Please note that all values here are machine-learned estimates of the indicated method's results, not actual calculations or measurements. Some random noise has been added.

Turning to the Cr_Al substitutional defect in the first coordination shell of substitutional C on the O site in LaAlO3, the ML-estimated HSE06 pair dissociation energy (energy needed to split the neutral pair into isolated neutral defects) amounts to 2.8 eV.
At the ML-estimated HSE06 level, the neutral-pair binding energy (positive when the pair is more stable than its separate neutral parts) for a complex of As on the O sublattice and one W atom in an interstitial position at nearest-neighbour separation in bixbyite Sc2O3 is about 4.1 eV.
The predicted binding energy (energy released when two neutral defects form a neutral pair) for the nearest-neighbour configuration of a single Mo atom replacing B and substitutional Cr on the B site in cubic BN, using ML-estimated HSE06, is about 1.1 eV.
Turning to ZnS (F-43m) containing one Na atom in an interstitial position and vanadium occupying one Zn site as nearest neighbours, the ML-estimated HSE06 complex binding energy (sum of the two neutral formation energies minus that of the neutral pair) amounts to about 0.7 eV.
